Estimates for ideal, clean interfaces

1. Na(110) on S-ended Ti2SC(0001) (211 MAX structure): estimated r²SCAN+rVV10 (remark: this method has passed no lab check, and failed one on pairs that react) work of separation 1.7 J/m²
2. cubic Fe(111)/orthorhombic La₃TaO₇(110) interface: estimated r²SCAN+rVV10 (remark: this method failed a lab check: work of separation) work of separation 1.48 J/m²
3. Pm-3m YZn(100) on Pm-3m BaZrO3(110): estimated r²SCAN+rVV10 (remark: this method failed a lab check: work of separation) work of separation 2.07 J/m²
4. P63/mmc Ru2B3(10-12) on P4/mmm CuAu(101): estimated r²SCAN+rVV10 work of separation 3.28 J/m²
5. cubic TaN(100)/orthorhombic Cs₂P₃(111) interface: estimated r²SCAN+rVV10 (remark: this method failed a lab check: work of separation) work of separation 0.71 J/m²
6. I4/m Nb21S8(100) on Cmcm TaB(001): estimated r²SCAN+rVV10 work of separation 4.55 J/m²
7. B2 NdCd(110)/palmierite-type Sr₃V₂O₈(011̄2) interface: estimated r²SCAN+rVV10 (remark: this method failed a lab check: work of separation) work of separation 1.54 J/m²
8. cubic RuSi(100)/rhombohedral KPrTe₂(101̄4) interface: estimated r²SCAN+rVV10 work of separation 1.43 J/m²